Values estimated by a neural network for real and hypothetical materials:

At the ML-r²SCAN level, a (0001) slab of Cu5 Hf1 (No. 189) shows a surface energy σ of 1.7 J/m^2.